Values estimated by a neural network for possibly hypothetical materials (not simulated directly)

La2MgS4 [Fd-3m], calculated at 300 K; ML-r²SCAN; Cv-weighted anharmonic phonon linewidth as % of frequency: 2.18
Mg3Fe2Mo2O12 [P42/mmc]; ML-r²SCAN+U; crystallographic density Dx: 3.84 g/cm3
TiPd2 [I4/mmm], (101) surface; ML-r²SCAN; scalar surface stress ½ Tr f (positive if tensile): 1.58 N/m
MnPd3Zn2 [P4/mmm]; ML-r²SCAN; ratio of bulk to shear moduli (K/G): 2.57